SrCuIr [P4/nmm] by ML-DFT-r2SCAN → imaginary relative permittivity (2nk) at 633 nm 17.0
tetragonal Al-Y-Pt-Ga compound Al₂YPt₃Ga₄ [P4̄m2] by ML-DFT-r2SCAN → imaginary relative permittivity (2nk) at 633 nm 13.5
hexagonal Mg-Rh-Hf compound MgRh₆Hf₄ [P6̄m2] by ML-DFT-r2SCAN → imaginary relative permittivity (2nk) at 633 nm 18.3
cubic Zn-Ag-Ga compound Zn₃Ag₂Ga [Fd3̄m] by ML-DFT-r2SCAN → imaginary relative permittivity (2nk) at 633 nm 33.2
Hf6Zr3Zn14 [P4/mmm] by ML-DFT-r2SCAN → imaginary relative permittivity (2nk) at 633 nm 21.8
tetragonal Cu₅Mn₈Sr₂Ti₁₀Zn₇ [I4̄m2] by ML-DFT-r2SCAN → imaginary relative permittivity (2nk) at 633 nm 21.2
orthorhombic CaO₂Si₂Zn [Cmmm] by ML-DFT-r2SCAN → imaginary relative permittivity (2nk) at 633 nm 6.4
cubic Mo-Mn-Cu compound MoMn₂Cu [Fm3̄m] by ML-DFT-r2SCAN → imaginary relative permittivity (2nk) at 633 nm 25.1
tetragonal Ca-Sc-Sn compound Ca₄ScSn₃ [I4/mmm] by ML-DFT-r2SCAN → imaginary relative permittivity (2nk) at 633 nm 16.6
FrAg3As2N3 [P-4b2] by ML-DFT-r2SCAN → imaginary relative permittivity (2nk) at 633 nm 2.7
tetragonal barium lanthanum yttrium silicide (BaLaY₄Si₆) [I4/mmm] by ML-DFT-r2SCAN → imaginary relative permittivity (2nk) at 633 nm 15.9
tetragonal yttrium zirconium arsenide (YZr₂As₄) [I4/mmm] by ML-DFT-r2SCAN → imaginary relative permittivity (2nk) at 633 nm 16.0